Predictions of a model fitted to DFT for real and hypothetical materials (not simulated directly):

* Cu<sub>4</sub>Zn<sub>2</sub>Ca<sub>3</sub> (space group #12): ML-r²SCAN E<sub>coh</sub> 2.87 eV atom⁻¹
* C<sub>8</sub>H<sub>14</sub>N<sub>2</sub>O<sub>5</sub> (space group #9): ML-r2SCAN+rVV10 E<sub>coh</sub> 4.57 eV atom⁻¹
* Au<sub>9</sub>Pt<sub>2</sub>Rh (space group #123): ML-r²SCAN E<sub>coh</sub> 3.94 eV atom⁻¹
* CuNi<sub>2</sub>Ba<sub>2</sub> (space group #15): ML-r²SCAN E<sub>coh</sub> 3.37 eV atom⁻¹
* Zr<sub>3</sub>YN<sub>5</sub> (space group #8): ML-r²SCAN E<sub>coh</sub> 6.86 eV atom⁻¹
* TcW<sub>2</sub>UAs (space group #129): ML-r²SCAN E<sub>coh</sub> 6.37 eV atom⁻¹
* KPaAs<sub>2</sub>O<sub>8</sub> (space group #164): ML-r²SCAN E<sub>coh</sub> 5.16 eV atom⁻¹
* MgAgNaSiTe<sub>4</sub> (space group #82): ML-r2SCAN+rVV10 E<sub>coh</sub> 3.13 eV atom⁻¹